Predictions of a model fitted to DFT for known or invented materials (not first-principles results):

- Sr3MgPbO6 (R-3c), Mg vacancy defect (Vac_{Mg}), in the growth that favours it most: ML-r²SCAN with HSE06 band edges (remark: further charges may be stable) charge-state -1 formation energy (E_F at the VB maximum) 4.32 eV